Output of a DFT surrogate for possibly hypothetical materials (not calculations).

* BL YBr₃: ML-r2SCAN+rVV10 (remark: this method failed a lab check) work of separation 0.160 J m⁻²
* HfTa₂Sn₃ intermetallic [Fmmm], (111) slab: ML-r2SCAN electron work function 4.31 eV
* barium calcium lithium phosphide (BaCaLi₂P₂) [P3̄m1]: ML-r2SCAN+rVV10 (remark: without LO-TO splitting) highest phonon wavenumber at q = 0 (without LO–TO splitting) 386 cm^-1
* amorphous Al₅₃Si₁₈W₂₉ (3.289 g/cm3): ML-r2SCAN+rVV10 (remark: a learned potential made the glass) ΔE_f 0.25 eV per atom